entry: W0.8Nb0.2O2.971 | ML-estimated elastic constant C12 | 61 GPa
IIRC the ML-estimated C12 of zinc hexafluorogermanate is around 9 GPa.